Machine-learning estimates

Ag5Zn2 intermetallic (space group P2/m) by ML-r²SCAN → ρλ product along the least favorable axis 12 ×10⁻¹⁶ Ω m²
ZnGa4 intermetallic (space group I4/m) by ML-r²SCAN → ρλ product along the least favorable axis 7 ×10⁻¹⁶ Ω m²
Mg2ZrSc8Sb2CN2 (space group P1) by ML-r²SCAN → ρλ product along the least favorable axis 55 ×10⁻¹⁶ Ω m²
Ta3SiN (space group Cmcm) by ML-r²SCAN → ρλ product along the least favorable axis 21 ×10⁻¹⁶ Ω m²